To the reader: each result here is what a machine-learned model estimates the named functional would give, not a calculation or measurement. Some random noise has been added.

According to ML-hybrid DFT (HSE06), the association energy (isolated defects minus complex) for neutral defects for vanadium at the Ge position complexed with an interstitial Cl atom in α-quartz germanium oxide equals 4.24 eV.
Going by ML-hybrid DFT (HSE06), the binding energy Eb for neutral pair from neutral constituents (isolated defects minus complex) for a vacancy of Sc next to N on O's site in cubic Sc2O3 (Ia-3) should be about 1.2 eV.
The ML-hybrid DFT (HSE06) Eb (neutral pair from neutral constituents, > 0 is attractive) for a Hf–Sc defect pair (Hf_i–Sc_i) in h-BN (P63/mmc) is about 2.39 eV.
The E_b (energy cost of separating the pair) for neutral pair from neutral constituents for the complex formed by a B interstitial and a vacancy on the O sublattice (B_i–V_O) in hafnon (HfSiO4), according to ML-hybrid DFT (HSE06), is 2.76 eV.
Note that the ML-hybrid DFT (HSE06) complex binding energy (neutral defects, positive means attraction) for a vacancy of As next to Au on Ga's site in zinc-blende GaAs (F-43m) is 2.5 eV.
Question: For a pair made of vanadium in an interstitial position and a Co atom occupying a Ti lattice site in rutile titania, what is the binding energy (positive if they attract) (between neutral defects) in ML-hybrid DFT (HSE06)? Answer: 3.6 eV.
Going by ML-hybrid DFT (HSE06), the association energy (neutral pair from neutral constituents, positive = bound) for the Sᵢ-Scᵢ complex in zinc-blende boron nitride should be 5.0 eV.
ML-hybrid DFT (HSE06) | Sb on As's site next to interstitial O in CuAu-I ordered InGaAs2 (P-4m2, an ordered alloy) | binding energy (positive if they attract) (between neutral defects) | about 0.2 eV
The ML-hybrid DFT (HSE06) functional places the association energy for neutral pair from neutral constituents (energy released on pairing) for the complex formed by Te at the O position and Zn at the Hf position (Te_O–Zn_Hf) in ordered Hf0.5Zr0.5O2 (Pc, long-range-ordered alloy) at 4.1 eV.
ML-hybrid DFT (HSE06) puts the binding energy of the complex (positive if bound) for neutral pair from neutral constituents for Fe on Be's site next to interstitial Fe in wurtzite BeO (P63mc) at 0.94 eV.
Density functional theory with ML-hybrid DFT (HSE06) puts the binding energy for neutral defects (> 0 is attractive) for a nearest-neighbor Co<sub>i</sub>–Pd<sub>i</sub> pair in cubic ZnS at 1.0 eV.
When Bi on N's site next to interstitial O in beta-Si3N4 (P63/m) is treated with ML-hybrid DFT (HSE06), the binding energy E_b (neutral defects, positive = bound) is 4.4 eV.
